# Learned estimates of DFT results (not calculations)

At the ML-hybrid DFT (HSE06) level, CuC<sub>6</sub>B<sub>2</sub>H<sub>4</sub>SCl in #46 shows an ε<sub>∞</sub> of 4.20.

At the ML-r2SCAN with HSE06 band edges level, Ti2Ga3 on InP(001) (remark: this method failed a lab check) shows an electron barrier height of 0.32 eV.

At the ML-r2SCAN+rVV10 with HSE06 band edges level, cubic carbon(110)/hexagonal beryllium oxide (11-20) shows a valence band discontinuity ΔE<sub>v</sub> (positive if higher in C) of 2.87 eV.

According to ML-r2SCAN+rVV10, orthorhombic CaPtO<sub>3</sub>(010) on trigonal CaMg<sub>2</sub>Sb<sub>2</sub>(10-11) (remark: this method failed a lab check) has a separation work of 2.25 J/m^2.

At the ML model of a dielectric-dependent hybrid with spin–orbit coupling level, β-Al1.25In0.5Ga0.25O3/β-In0.25Ga1.75O3 on β-Al1.5In0.25Ga0.25O3(−201) (remark: this method failed a lab check) shows a conduction band discontinuity ΔE<sub>c</sub> (positive if higher in β-In<sub>0.25</sub>Ga<sub>1.75</sub>O<sub>3</sub>) of -0.63 eV.

At the ML-r2SCAN with HSE06 band edges level, the NbCo<sub>2</sub>Ga/α-Ga<sub>2</sub>O<sub>3</sub>(0001) metal-semiconductor junction (remark: this method failed a lab check) shows an electron barrier height of 0.74 eV.

According to ML-DFT (r2SCAN), nickel containing dissolved arsenic at 750 kelvin has a free energy of grain boundary segregation of -0.62 eV.

According to ML-r2SCAN+U, Cu<sub>6</sub>CoO<sub>8</sub>Br in #139 has a shear modulus μ of 49 GPa.

At the ML-GW (G0W0 from r2SCAN) level, Ag<sub>2</sub>MgIn<sub>2</sub>S<sub>5</sub> in #8 shows a predicted band gap E<sub>g</sub> of 1.53 eV.

According to ML-DFT (r2SCAN), Mn<sub>17</sub>Si<sub>2</sub>C<sub>4</sub> in #11 has a Drude plasma energy ħΩ_p of 1.30 eV.

At the ML-hybrid DFT (HSE06) level, lanthanum on the strontium site in strontium selenite (SrSeO<sub>3</sub>) in #11 (remark: further charges may be stable) shows a (1+/0) charge transition level above the VBM of 3.77 eV.

According to ML-HSEsol, BeAl<sub>4</sub>Te<sub>7</sub> in #44 has a predicted band gap E<sub>g</sub> of 1.93 eV.